Learned estimates of DFT results for real and hypothetical materials

CuZn2O3 (space group P63/mmc) by ML-HSE06 -> predicted Eg 2.11 eV
non-crystalline Si66Sb34 by ML-r2SCAN with HSE06's shift (remark: a learned potential made the glass; this method failed a lab check) -> predicted Tauc gap 0.77 eV
CaPd2Ga4 (space group I4/mmm, tetragonal) by ML-r2SCAN -> incompressibility 99 GPa
Ag2CaSnS4 (space group Pmn21, orthorhombic), Ca on the Ag site (CaAg), growth conditions most conducive to defect formation by ML-r2SCAN with HSE06 band edges (remark: further charges may be stable) -> formation energy with the Fermi level at midgap 0.78 eV
ScCr4Si2 (space group C2/m, monoclinic) by ML-r2SCAN -> Drude plasma energy ħΩ_p 2.05 eV
a-Ni59Cu18Al2B21 by ML-r2SCAN (remark: a learned potential made the glass) -> material density 8.26 g/cm³
PdCuSb2 (space group P-3m1), (10-10) surface by ML-r2SCAN -> electron work function 4.61 eV
C9H12Cl2CuN4 (space group P-1, triclinic) by ML-r2SCAN+rVV10 -> hole effective mass mp* 14.6 m0
orthorhombic Bi2TeO6(010) deposited on 4H SiC(11-20) by ML-r2SCAN+rVV10 with HSE06 band edges -> valence band step from SiC to Bi2TeO6 -1.23 eV
Tl3CuO2 (space group P21/c, monoclinic) by ML-HSE06 -> high-frequency dielectric constant 7.63
ScTmS3 (space group Pnma, orthorhombic) by ML-HSE06 (remark: 4f levels left out) -> predicted Eg 2.74 eV
MoAlSi (space group P3212, trigonal) by ML-r2SCAN -> modulus of elasticity in shear 132 GPa
Sn(100)/S-ended Ti2SC(0001) by ML-r2SCAN+rVV10 (remark: this method failed a lab check) -> interfacial cleavage energy 1.07 J m-2
C49-TiSi2 on AlN(000-1) by ML-r2SCAN -> interfacial energy σ 2.11 J m-2
TaSi on amorphous Al2O3 by ML-r2SCAN (remark: a learned potential made the glass; this method failed a lab check) -> effective work function of the metal on the dielectric 4.11 eV
MgIn4PoS6 (space group C2221, orthorhombic) by ML-r2SCAN+rVV10 -> hole effective mass mp* 1.00 m0